Approximate values from a learned model for known or invented materials (not first-principles results).

[ML-DFT (r2SCAN)] CGe6Ru10 in P-31m: plasma frequency = 2.98 eV